aluminum ruthenium oxide Al₂RuO₅ [C2/c, #15], evaluated at temperature T = 300 K | ML-r2SCAN+U | isotopically pure lattice thermal conductivity 18.0 W/(m K)
europium gadolinium selenide EuGd₂Se₄ [I4̄2d, #122], evaluated at temperature T = 300 K | ML-r2SCAN+rVV10 | isotopically pure lattice thermal conductivity 1.37 W/(m K)
K₂Mg₅SiTe₈ [C222, #21] | ML-r2SCAN+rVV10 | mean lattice thermal conductivity with one isotope of each element at 300 K by the Boltzmann equation in r2SCAN 0.54 W/(m K)
DySbO₄ [P1̄, #2] | ML-r²SCAN | mean lattice thermal conductivity with one isotope of each element at 300 K by the Boltzmann equation in r2SCAN 4.9 W/(m K)